Neural-network predictions for known or invented materials (not first-principles results).

According to ML-r2SCAN, hexagonal LaPd6As4 (P-6m2) has an imaginary dielectric function ε2 (interband only) at 1.5 eV of 17.8.

According to ML-r2SCAN+rVV10, rhombohedral Ca12P4N3OF9 (R-3m) has a second-order elastic constant C44 of 41.2 GPa.

According to ML-r2SCAN, tetragonal Ga4Fe18Ge7Rh4 (I4/mmm) has a cohesive energy per atom of 4.48 eV atom⁻¹.

At the ML-r2SCANh level, Mo2O5 (Cmmm) shows a total magnetic moment per atom of 0.000 μB/atom.

At the ML-r2SCAN level, tetragonal Y2Pd2In (P4/mbm) shows a D(EF) of 0.560 per eV per atom.

At the ML-DD-r2SCANH with spin-orbit coupling level, orthorhombic Cd3Ga2P2Se2S (Imm2) shows a lowest direct band-to-band transition energy minus band gap in DD-r2SCANH of 0.000 eV.

According to ML-r2SCAN+rVV10, a-Pb0.67Hf0.25Si0.08O1.33 (remark: a learned potential made the glass) has a mean cation coordination number of 4.80.

According to ML-r2SCAN, hexagonal CsK2BO3 (P-6) has a longitudinal wave velocity of 3.96 km/s.

At the ML-r2SCAN level, orthorhombic NbMnCo (Cmcm) shows an E(lowest non-FM order) − E(FM) of 7 meV per magnetic atom.

At the ML-r2SCAN level, tetragonal Au4Mg3 (I4/mmm) shows a bare conduction-electron plasma energy Ep of 7.41 eV.

According to ML-r2SCAN, NiMn2As (P-4m2) has a maximum on-site magnetic moment of 4.0 μB.

According to ML-r2SCAN+rVV10, rhombohedral Tb8P3Te3S (R-3m) has an imaginary dielectric function ε2 (interband only) at 3 eV of 6.92.

According to ML-r2SCAN, orthorhombic CaLa2PtGa3Ge2 (Amm2) has an imaginary dielectric function ε2 (interband only) at 1.25 eV of 28.3.

According to ML-HSE06, CsNaGa2I8 (R-3) has an estimated lowest direct bandgap including spin-orbit interaction of 3.44 eV.

At the ML-r2SCAN level, monoclinic U3Sb2S2 (C2/m) shows a vt of 2.03 km/s.

At the ML-r2SCAN level, monoclinic LiScTl2In2O8 (Cm) shows a second-order elastic constant C11 of 208 GPa.